Approximate values from a learned model for known or invented materials (not first-principles results):

crystal & space group & theory & electron-polaron mass m_pol [m₀] \\
\hline
ZrPtSn & F-43m & ML-r²SCAN & 0.9 \\
CsTl₃(SeO₃)₂ & P3̄ & ML-r²SCAN & 2.1 \\
Sc(IrO3)Cl & P21/c & ML-r²SCAN+rVV10 and r²SCAN & 4 \\
Ba4O7 & P-1 & ML-r²SCAN & 2.3 \\
LiAg₂AsS₄ & I4̄2m & ML-r²SCAN+rVV10 and r²SCAN & 0.30 \\
BaSrAg2As2 & P-3m1 & ML-r²SCAN+rVV10 and r²SCAN & 0.13 \\
In₃GaSb₂As₂ & C2/m & ML-r²SCAN & 0.039 \\
zirconium dichloride & R3m & ML-r²SCAN+rVV10 and r²SCAN & 0.8 \\
SiSn₃Ge₃S₁₄ & P1̄ & ML-r²SCAN+rVV10 and r²SCAN & 0.6 \\
Ca₂NiPb₆O₁₅ & I4̄m2 & ML-r²SCAN & 0.36 \\
Rb₄MgI₆ & R3̄c & ML-r²SCAN+rVV10 and r²SCAN & 0.6 \\
La₃Zn₄BAs₄O₄ & P1̄ & ML-r²SCAN & 0.5 \\
LiAg₆SnBiS₁₃ & P4nc & ML-r²SCAN+rVV10 and r²SCAN & 0.6 \\
Bi4OS5 & C2/m & ML-r²SCAN+rVV10 and r²SCAN & 0.37 \\
Zr₃Ni₄As₄ & I4̄2m & ML-r²SCAN & 0.7 \\
SrSb & P6̄2m & ML-r²SCAN & 0.23 \\